At the ML-r²SCAN level, C$_8$H$_{12}$ClNO$_6$ (P$\bar{1}$, no. 2) shows a total (electronic + ionic) dielectric constant of 4.19.

According to ML-r2SCAN+U and PBEsol+U, V11Cr7Fe2O41 (I4/m) has a total (electronic + ionic) dielectric constant of 25.5.